Estimated by a model fitted to DFT

Calculations on YGe₃ (001) grown on Rb₂Se₃ (110) with ML-r²SCAN+rVV10 (remark: this method failed a lab check: work of separation) yield a work of interfacial separation of 0.8 J m-2. Calculations on Nb₅Se₄ (110) grown on RbCl (110) with ML-r²SCAN+rVV10 (remark: this method failed a lab check: work of separation) yield a work of interfacial separation of 0.3 J m-2.